Within ML-DFT-r2SCAN, TaTi<sub>4</sub>Bi<sub>7</sub>O<sub>21</sub> (space group C2) is found to have an effective mass of a hole (m*<sub>h</sub>) of 4.3 m_0.
Within ML-r2SCAN+U, SnGd<sub>2</sub>O<sub>5</sub> (space group C2/c) is found to have an effective mass of a hole (m*<sub>h</sub>) of 3.6 m_0.
Within ML-r2SCAN+rVV10, CdGe2S3 (space group C2/c) is found to have an effective mass of a hole (m*<sub>h</sub>) of 0.55 m_0.
Within ML-r2SCAN+rVV10, AgLaCaTePo<sub>2</sub> (space group Cmcm) is found to have an effective mass of a hole (m*<sub>h</sub>) of 0.54 m_0.
Within ML-r2SCAN+rVV10, MgBr<sub>2</sub>·2H<sub>2</sub>O (space group C2/m) is found to have an effective mass of a hole (m*<sub>h</sub>) of 1.67 m_0.
Hf<sub>3</sub>Na<sub>4</sub>S<sub>8</sub> (space group P-1) was studied in ML-DFT-r2SCAN, where its effective mass of a hole (m*<sub>h</sub>) equals 1.10 m_0.
BaW<sub>3</sub>O<sub>14</sub>Ca<sub>2</sub> (space group P2<sub>1</sub>/m) was studied in ML-r2SCAN+U, where its effective mass of a hole (m*<sub>h</sub>) equals 9.3 m_0.
Cr<sub>8</sub>Al<sub>7</sub>Ta<sub>2</sub>La<sub>14</sub>O<sub>48</sub> (space group P-1) was studied in ML-r2SCAN+U, where its effective mass of a hole (m*<sub>h</sub>) equals 8.9 m_0.
Within ML-r2SCAN+rVV10, Tb4GaSbS9 (space group Aea2) is found to have an effective mass of a hole (m*<sub>h</sub>) of 3.21 m_0.
Within ML-r2SCAN+U, VCdCaF<sub>6</sub> (space group P-31c) is found to have an effective mass of a hole (m*<sub>h</sub>) of 28.4 m_0.
B<sub>12</sub>H<sub>9</sub>Cl<sub>3</sub>N<sub>2</sub>Sn (space group P2<sub>1</sub>/c) was studied in ML-r2SCAN+rVV10, where its effective mass of a hole (m*<sub>h</sub>) equals 5.1 m_0.
C<sub>12</sub>H<sub>11</sub>FeNO<sub>5</sub>S (space group P-1) was studied in ML-r2SCAN+U, where its effective mass of a hole (m*<sub>h</sub>) equals 23.6 m_0.
Within ML-r2SCAN+rVV10, SnZrMgO<sub>4</sub> (space group Pnma) is found to have an effective mass of a hole (m*<sub>h</sub>) of 1.13 m_0.
AlPoBr (space group P2<sub>1</sub>/c) was studied in ML-r2SCAN+rVV10, where its effective mass of a hole (m*<sub>h</sub>) equals 1.05 m_0.
Within ML-r2SCAN+rVV10, C<sub>16</sub>H<sub>21</sub>TiClLi (space group P-1) is found to have an effective mass of a hole (m*<sub>h</sub>) of 24.3 m_0.
ULu<sub>2</sub>O<sub>6</sub> (space group C2/c) was studied in ML-DFT-r2SCAN, where its effective mass of a hole (m*<sub>h</sub>) equals 2.62 m_0.
Cd<sub>2</sub>MgTe<sub>3</sub> (space group Cc) was studied in ML-DFT-r2SCAN, where its effective mass of a hole (m*<sub>h</sub>) equals 0.77 m_0.
Within an ML model of a calculation of effective masses (r2SCAN on HSE06's structure, without spin-orbit coupling), Ca4SiGeO8 (space group R3) is found to have an average hole effective mass of 10.0 m_0.
Within ML-r2SCAN+U, Ga<sub>2</sub>Mn<sub>3</sub>Si<sub>3</sub>O<sub>12</sub> (space group P2<sub>1</sub>) is found to have an effective mass of a hole (m*<sub>h</sub>) of 18.2 m_0.
Within ML-DFT-r2SCAN, TlRu(SbO4)2 (space group R-3) is found to have an effective mass of a hole (m*<sub>h</sub>) of 4.2 m_0.
Within ML-r2SCAN+U, tetragonal BaYFe2O8 (space group I-4m2, #119) is found to have an effective mass of a hole (m*<sub>h</sub>) of 3.9 m_0.
Within ML-r2SCAN+rVV10, Ca<sub>5</sub>Sr<sub>5</sub>As<sub>6</sub> (space group P6<sub>3</sub>/m) is found to have an effective mass of a hole (m*<sub>h</sub>) of 3.10 m_0.
Cu<sub>6</sub>Th<sub>3</sub>Na<sub>3</sub>Br<sub>16</sub>Cl<sub>8</sub> (space group P-1) was studied in ML-r2SCAN+rVV10, where its effective mass of a hole (m*<sub>h</sub>) equals 9.5 m_0.
Within ML-r2SCAN+rVV10, Fr<sub>2</sub>ICl (space group R-3m) is found to have an effective mass of a hole (m*<sub>h</sub>) of 4.3 m_0.
Within ML-r2SCAN+rVV10, FrCN (space group I4/m) is found to have an effective mass of a hole (m*<sub>h</sub>) of 4.5 m_0.
Within ML-r2SCAN+U, Zn2Fe3In6VO18 (space group P-62m) is found to have an effective mass of a hole (m*<sub>h</sub>) of 4.8 m_0.
Within ML-r2SCAN+rVV10, RbCuRuCl6 (space group C2) is found to have an effective mass of a hole (m*<sub>h</sub>) of 9.3 m_0.
Within ML-DFT-r2SCAN, OsVMnSr<sub>2</sub>O<sub>9</sub> (space group C2/c) is found to have an effective mass of a hole (m*<sub>h</sub>) of 3.8 m_0.
Within ML-DFT-r2SCAN, double perovskite OsNd<sub>2</sub>LiO<sub>6</sub> is found to have an effective mass of a hole (m*<sub>h</sub>) of 4.1 m_0.
Cs2PbCd2O4 (space group C2/m) was studied in ML-r2SCAN+rVV10, where its effective mass of a hole (m*<sub>h</sub>) equals 2.24 m_0.
Tc<sub>2</sub>Ra<sub>3</sub>O<sub>7</sub> (space group C2/c) was studied in ML-DFT-r2SCAN, where its effective mass of a hole (m*<sub>h</sub>) equals 6.0 m_0.
Within ML-r2SCAN+rVV10, Tl6CaCl8 (space group P1) is found to have an effective mass of a hole (m*<sub>h</sub>) of 1.72 m_0.